# Predictions of a model fitted to DFT (not calculations)

We ran ML-r²SCAN+rVV10 on Mo (110) on top of In$_{2}$O$_{3}$ (01$\bar{1}$2) (corundum type) (remark: this method failed a lab check) and found that its work of separation is 2.88 J/m².

When Tl (0001) on top of BaO-ended cubic perovskite-type BaTiO$_{3}$ (001) is calculated with ML-r²SCAN+rVV10 (remark: this method failed a lab check), the work of separation is 0.43 J/m².

When Y (0001) on top of Al-ended 312 MAX-type Ti$_{3}$AlC$_{2}$ (0001) is calculated with ML-r²SCAN+rVV10 (remark: this method failed a lab check), the work of separation is 2.67 J/m².

We ran ML-r²SCAN+rVV10 on NiAl (110) on top of B-ended CuAl2-type Ta$_{2}$B (001) (remark: this method failed a lab check) and found that its work of separation is 3.81 J/m².